# Approximate values from a learned model for known or invented materials (not simulated directly)

crystal, symmetry, method, result
K2RbH6F9, C2/c, ML-r2SCAN shifted to the HSE06 gap, birefringence at long wavelengths 0.0179
Mg2Ni2H5, P4/mmm, ML-DFT (PBEsol), volume 8.13 Å³ per atom
BaYCrO4, Pnma, ML-r2SCAN+U, mean field temperature 93 K
AsCrSnO6, P42nm, ML-r2SCAN+U, isochoric specific heat at 298 K 0.458 J/(g K)